To the reader: each result here is what a machine-learned model estimates the named functional would give, not a calculation or measurement. Some random noise has been added.

The ML-predicted HSE06 pair binding energy for hafnon, HfSiO4 containing an interstitial C atom and the Pd_i defect as nearest neighbours (remark: all defects neutral) is 4.5 eV.
If ML-predicted r2SCAN+rVV10 is used for Pd(111) on rutile-type RuO2(110) with 8.9e14 atoms/cm² of O where the two meet (remark: this method has passed no lab check, and failed one on pairs that react), the resulting relaxed separation energy per unit area is 1.55 J/m².
Going by ML-predicted HSE06, the binding energy (cost of moving the two defects far apart, all species neutral) for the first-neighbour pair formed by an extra Cl atom between lattice sites and the Pd interstitial in Si should be 0.52 eV.
Result for Pb on Si(111) with a substitutional Al atom at the interface (remark: an idealized interface), ML-predicted r2SCAN level, dopant segregation energy (best interface site relative to the semiconductor interior, negative if the interface is preferred): -0.97 eV.
Density functional theory with ML-predicted r2SCAN+rVV10 puts the impurity-modified work of separation for the Al3Sc(111)/IrO2(110) (rutile structure) boundary decorated with Cl at 3/4 monolayer coverage (remark: this method has passed no lab check, and failed one on pairs that react) at 2.5 J/m².
When an interface between K (bcc) and Si(111) containing Ti at an interstitial site (remark: an idealized interface) is treated with ML-predicted r2SCAN, the segregation energy (dopant energy at the best interface site minus that inside the semiconductor) is -1.7 eV.
ML-predicted r2SCAN+rVV10 relaxed separation work for the interface between Cd(0001) and B-ended Mo2B(001) (CuAl2 structure) containing S impurities at 6.5e14 cm⁻² (remark: this method has passed no lab check, and failed one on pairs that react): 0.5 J/m2.
The ML-predicted r2SCAN value of the relaxed interfacial work of separation for an interface holding Si at a dose of 1.3e15 cm^-2 between NiAl(110) and Ti-ended aluminium diboride-type TiB2(0001) (remark: not checked against measurements) is 2.55 J/m2.
With ML-predicted HSE06, the neutral binding energy (referenced to the two isolated neutral defects, positive if pairing is favoured) for a vacant O site with F at a site normally held by O as its nearest neighbour in hafnon, HfSiO4 is 0.6 eV.
For the work of separation after relaxation for Ag(111) in contact with Ni2B(112) (CuAl2 structure) across an interface containing 2.8 N atoms per square nanometre (remark: not checked against measurements), the ML-predicted r2SCAN value is 1.4 J/m².
The ML-predicted r2SCAN data give the work of separation (relaxed, with the impurity staying on whichever surface gives the lower energy) for Pd(001) on rutile-type SnO2(110) with 5.8 atoms of Mg per square nanometre between them (remark: not checked against measurements) as about 1.76 J/m².
As for Sb(0001) on Hf-ended HfB2(0001) (aluminium diboride structure) with a sheet density of 6.9e14 S atoms per cm² between them (remark: not checked against measurements), the impurity-modified work of separation with ML-predicted r2SCAN comes out at 0.3 J/m2.
Question: For a substitutional Ga atom at the junction of ErS and Si(111) (remark: an idealized interface), what is the dopant segregation energy (best interface site relative to the semiconductor interior, negative if the interface is preferred) in ML-predicted r2SCAN? Answer: -0.2 eV.
